Approximate values from a learned model (not first-principles results)

MnInSbTe (Pmn21) was studied in ML-DFT (r2SCAN), where its bulk elastic modulus equals 39.6 GPa.